# Surrogate-model predictions

compound, space group, functional, result
Yb2Ir17C2, C2/m, ML-DFT-r2SCAN, spin polarization ratio at the Fermi energy (absolute value) 3.4 %
V₆Cr₂Re, I4/m, ML-DFT-r2SCAN, unscreened free-carrier plasma energy ħω_p 5.36 eV
Hf2Ti2C3, C2/m, ML-DFT-r2SCAN, Poisson's ratio 0.198
Al₂Ga₂Re₂Ru₃Rh, Cm, ML-DFT-r2SCAN, universal anisotropic index 0.102